Estimates from a network trained on simulations for materials that may not exist

Calculations on Mg3Ba2H10 in C2/c with ML-r2SCAN yield a hole mass of 1.50 m_e.
With ML-r2SCAN, we obtain for PdTa2N3F5 in P-1 a hole mass of 1.60 m_e.
With ML-r2SCAN+rVV10, we obtain for Y2Te3 in P-3m1 a hole mass of 0.52 m_e.
With ML-r2SCAN+U, we obtain for Mn4Zn3Si3O12Te in P-43n a hole mass of 15.7 m_e.
With ML-r2SCAN+rVV10, we obtain for PbInNa2Cl5 in Cmc21 a hole mass of 1.86 m_e.
With ML-r2SCAN+rVV10, we obtain for Tl5Te2Br in I4/mcm a hole mass of 0.250 m_e.
Calculations on NiZnAl2O5 in Cc (carriers: holes) with ML-HSE06 with spin-orbit coupling where it matters, averaged at 300 K yield a mean hole mass in HSE06 of 3.4 mₑ.
With ML-r2SCAN+rVV10, we obtain for antifluorite Na2Po a hole mass of 1.78 m_e.
With ML-r2SCAN, we obtain for Bi2Rh2TaSc in P-1 a hole mass of 0.68 m_e.
With ML-r2SCAN, we obtain for Ga5Th3Y9S27 in Pnma a hole mass of 2.24 m_e.
Calculations on GaNaK2H2F4 in I4/mmm with ML-r2SCAN yield a hole mass of 3.10 m_e.
Calculations on Ir3Lu2Ac5Se15 in Pnma with ML-r2SCAN yield a hole mass of 1.30 m_e.
With ML-r2SCAN+rVV10, we obtain for C13H16N2O3Pd in P-4m2 a hole mass of 8.7 m_e.
Calculations on PtK2O3 in C2/m with ML-r2SCAN yield a hole mass of 3.9 m_e.
With ML-r2SCAN+rVV10, we obtain for C12H9F6Sn4V in P21 a hole mass of 5.0 m_e.
Calculations on La3N2Cl3 in C2/m with ML-r2SCAN+rVV10 yield a hole mass of 3.07 m_e.
Calculations on In4Y2Rb3NO9 in Cm with ML-r2SCAN yield a hole mass of 3.08 m_e.
With ML-r2SCAN, we obtain for VAc3Na7O10 in P213 a hole mass of 28.4 m_e.
Calculations on Na2(HNO3F)2·5H2O in C2/c with ML-r2SCAN+rVV10 yield a hole mass of 29.1 m_e.
With ML-r2SCAN, we obtain for Mn2Ca6Se3O16 in P63/mmc a hole mass of 7.4 m_e.
Calculations on Sc3SeBr7 in P3m1 with ML-r2SCAN+rVV10 yield a hole mass of 1.87 m_e.
Calculations on C10H12N4O5S2Zn in C2/c with ML-r2SCAN+rVV10 yield a hole mass of 6.9 m_e.
Calculations on AlReGe in Cmcm with ML-r2SCAN yield a hole mass of 0.33 m_e.
With ML-r2SCAN+U, we obtain for Cu3Mn8Sr6S12O45 in R3 a hole mass of 21.7 m_e.
Calculations on Hg6In6Rb4I19Br15 in P-4m2 with ML-r2SCAN+rVV10 yield a hole mass of 2.63 m_e.
Calculations on AlLi5HF7 in P213 with ML-r2SCAN yield a hole mass of 18.7 m_e.
With ML-r2SCAN, we obtain for In2MgS4 in Pmmn a hole mass of 1.30 m_e.
Calculations on S3H5Cl3UN2 in C2/c with ML-r2SCAN+rVV10 yield a hole mass of 18.1 m_e.
Calculations on Ca2AsH in P4/nmm with ML-r2SCAN yield a hole mass of 0.59 m_e.
With ML-r2SCAN+rVV10, we obtain for HgTl3Rb3Cl8 in R-3m a hole mass of 4.1 m_e.
Calculations on KCs3Cl4 in I4/mmm with ML-r2SCAN yield a hole mass of 2.84 m_e.
Calculations on Cu2MgF8 in C2/m with ML-r2SCAN yield a hole mass of 5.2 m_e.